Surrogate-model predictions

At the ML-estimated HSE06 level, Hf on O's site next to P on Hf's site in monoclinic HfO2 (P21/c) (remark: shallow levels aren't counted) shows a transition level above valence band (-1/-2) of 4.92 eV.
At the ML-HSE06 level, the P$_\text{Mg}$–Fe$_\text{i}$ pair in B1 magnesium monoxide (remark: shallow levels aren't counted) shows a transition level above valence band (+1/0) of 4.77 eV.
At the ML-HSE06 level, the Ge$_\text{Zr}$–N$_\text{O}$ pair in monoclinic ordered Hf$_{0.5}$Zr$_{0.5}$O$_2$ (Pc, no. 7) (alloy with ordered site occupancy) (remark: shallow levels aren't counted) shows a transition level above valence band (+3/+1) of 2.03 eV.
According to surrogate HSE06, the K$_\text{Ga}$–K$_\text{Ga}$ pair in wurtzite gallium mononitride (remark: shallow levels aren't counted) has a transition level above valence band (-2/-3) of 2.03 eV.
According to ML-estimated HSE06, interstitial Cr next to a Cu-on-B substitution in BN (F-43m) (remark: shallow levels aren't counted) has a transition level above valence band (+1/0) of 1.7 eV.
According to ML-estimated HSE06, Mg on Si's site next to interstitial Cu in diamond cubic Si (Fd-3m) (remark: shallow levels aren't counted) has a transition level above valence band (0/-1) of 0.42 eV.
According to ML-HSE06, the Si$_\text{Al}$–Cr$_\text{i}$ pair in w-aluminium nitride (remark: shallow levels aren't counted) has a transition level above valence band (+3/+2) of 1.22 eV.
At the estimated HSE06 level, As on C's site next to interstitial vanadium (V, which isn't a vacancy) in C (Fd-3m) (remark: shallow levels aren't counted) shows a transition level above valence band (+3/+2) of 0.87 eV.
At the ML-HSE06 level, the Al$_\text{In}$–Y$_\text{In}$ pair in bixbyite diindium trioxide (remark: shallow levels aren't counted) shows a transition level above valence band (+1/0) of 0.51 eV.
According to ML-predicted HSE06, Zn on Al's site next to interstitial Cr in alpha-Al2O3 (R-3c) (remark: shallow levels aren't counted) has a transition level above valence band (-1/-2) of 7.82 eV.
According to ML-predicted HSE06, the Mg$_\text{Si}$–O$_\text{i}$ pair in α-quartz silicon(IV) oxide (remark: shallow levels aren't counted) has a transition level above valence band (+1/0) of 1.37 eV.
At the estimated HSE06 level, Zn on Si's site next to interstitial H in HfSiO4 (I41/amd) (remark: shallow levels aren't counted) shows a transition level above valence band (+2/+1) of 0.01 eV.
At the estimated HSE06 level, the Al$_\text{Ge}$–Ni$_\text{Ge}$ pair in rutile germanium(IV) oxide (remark: shallow levels aren't counted) shows a transition level above valence band (+1/0) of 0.14 eV.
At the ML-estimated HSE06 level, the Si$_\text{Y}$–W$_\text{Y}$ pair in bixbyite yttrium sesquioxide (remark: shallow levels aren't counted) shows a transition level above valence band (+4/+3) of 2.19 eV.
According to ML-estimated HSE06, S on O's site next to Zn on Cu's site in Cu2O (Pn-3m) (remark: shallow levels aren't counted) has a transition level above valence band (0/-1) of 1.95 eV.
At the ML-HSE06 level, the Ge$_\text{B}$–K$_\text{i}$ pair in cubic boron monoarsenide (remark: shallow levels aren't counted) shows a transition level above valence band (+2/0) of 1.66 eV.
According to ML-HSE06, Au on Ge's site next to Na on Ge's site in zinc-blende SiGe (F-43m) (an ordered alloy) (remark: shallow levels aren't counted) has a transition level above valence band (-1/-2) of 0.68 eV.
According to ML-predicted HSE06, the C$_\text{i}$–H$_\text{i}$ pair in beta-trisilicon tetranitride (P6$_3$/m, no. 176) (remark: shallow levels aren't counted) has a transition level above valence band (+3/+2) of 0.12 eV.
At the ML-predicted HSE06 level, the Va$_\text{C}$–F$_\text{i}$ pair in 4H-carborundum (remark: shallow levels aren't counted) shows a transition level above valence band (+3/+2) of 0.43 eV.
At the ML-HSE06 level, the Ti$_\text{Mo}$–Y$_\text{Mo}$ pair in 2H-moly disulfide (P6$_3$/mmc, no. 194) (remark: shallow levels aren't counted) shows a transition level above valence band (-2/-3) of 1.25 eV.
At the ML-HSE06 level, the Nb$_\text{Ga}$–W$_\text{Zn}$ pair in monoclinic indium gallium zinc oxide (P2/m, no. 10) (alloy with ordered site occupancy) (remark: shallow levels aren't counted) shows a transition level above valence band (+4/+3) of 2.16 eV.
According to surrogate HSE06, the W$_\text{Zn}$–O$_\text{i}$ pair in zinc blende ZnSe (F$\bar{4}$3m, no. 216) (remark: shallow levels aren't counted) has a transition level above valence band (0/-1) of 2.36 eV.
According to estimated HSE06, the Ba$_\text{Zr}$–Fe$_\text{Zr}$ pair in baddeleyite (zirconium(IV) oxide) (remark: shallow levels aren't counted) has a transition level above valence band (-2/-3) of 2.2 eV.
At the surrogate HSE06 level, the P$_\text{Ti}$–Zn$_\text{Ti}$ pair in rutile titanium(IV) oxide (remark: shallow levels aren't counted) shows a transition level above valence band (-1/-3) of 3.15 eV.
According to ML-predicted HSE06, the Na$_\text{Ga}$–O$_\text{i}$ pair in beta-gallium sesquioxide (remark: shallow levels aren't counted) has a transition level above valence band (0/-1) of 1.3 eV.
At the estimated HSE06 level, the S$_\text{O}$–N$_\text{i}$ pair in zincite (zinc monoxide) (remark: shallow levels aren't counted) shows a transition level above valence band (+4/+2) of 0.2 eV.
According to ML-HSE06, N on P's site next to interstitial Ni in zinc-blende InP (F-43m) (remark: shallow levels aren't counted) has a transition level above valence band (+2/+1) of 0.18 eV.
According to ML-estimated HSE06, the As$_\text{O}$–In$_\text{Sn}$ pair in α-tin(II) oxide (remark: shallow levels aren't counted) has a transition level above valence band (0/-1) of 0.29 eV.
At the ML-predicted HSE06 level, the Y$_\text{La}$–Co$_\text{i}$ pair in hexagonal lanthanum sesquioxide (P$\bar{3}$m1, no. 164) (remark: shallow levels aren't counted) shows a transition level above valence band (+2/+1) of 2.47 eV.
At the ML-HSE06 level, the B$_\text{Sn}$–Zn$_\text{Sn}$ pair in rutile tin(IV) oxide (remark: shallow levels aren't counted) shows a transition level above valence band (-2/-3) of 2.07 eV.
According to estimated HSE06, the Cr$_\text{i}$–H$_\text{i}$ pair in bixbyite scandium sesquioxide (remark: shallow levels aren't counted) has a transition level above valence band (+2/+1) of 3.04 eV.
According to ML-estimated HSE06, the Na$_\text{Ce}$–Va$_\text{O}$ pair in ceria (ceric oxide) (remark: shallow levels aren't counted) has a transition level above valence band (+2/+1) of 0.65 eV.